Estimates, from a fitted model

Columns: ML-estimated static relative permittivity; ML-estimated electronic dielectric constant; ML-estimated volume per atom [Å³]; ML-estimated Debye θ [K]
In2H6Sn5S11 22 6.5 21.3 192
Na0.85Ag1.15MoO4 9 3.84 14.00 252
PbSn0.2Ti0.8O3 [P4mm] 220 5.8 13.05 307
Sr2RhVO6 19 6.3 12.03 415
MgSN [R3m] 8 4.74 15.71 455
HoNaP4O12 6.5 2.56 12.83 447
bromine trichloride (BrCl3) 3.7 3.91 28.9 140
CaNb4S11 25 11.3 20.8 309
Si0.98Sn0.02 [Fm-3m] 13 12.8 20.1 551
Sr4LaB3O10 11 3.03 14.17 399
YTiNbO6 25 4.79 11.96 522
LiInAs2O7 9 3.09 12.43 410
BaGe3PbO9 10 3.25 15.03 353
Fe3NdO10Sr4 20 4.54 13.85 419
CuH6HgO7 6.7 3.39 10.02 257
Sr0.11Pb0.89S 130 13.9 26.3 202